ML-r²SCAN predicts that cubic intermetallic Rh2HfZn in Fm-3m, cubic has a R at the reflectance dip of 33.7 %. ML-r²SCAN predicts that tetragonal SrLa7Cr7Si16Ru in P4/nmm, tetragonal has a R at the reflectance dip of 44.5 %. ML-r²SCAN predicts that tetragonal intermetallic Ga4Cu5Zn in P4/mmm, tetragonal has a R at the reflectance dip of 67.4 %. ML-r²SCAN gives cubic ErCl2 (erbium chloride) in F-43m, cubic a R at the reflectance dip of 7.8 %. ML-r²SCAN predicts that tetragonal Sb5AuAg4 in P4/mmm, tetragonal has a R at the reflectance dip of 56.2 %. ML-r²SCAN gives Ge6SnAl5 in Cmmm a R at the reflectance dip of 52.3 %. ML-r²SCAN+U gives Cr2CoNi3Sn2O12 in P-6m2 a R at the reflectance dip of 13.3 %. ML-r²SCAN gives Ca3Zr2ScFePd2 in Cm a R at the reflectance dip of 46.2 %.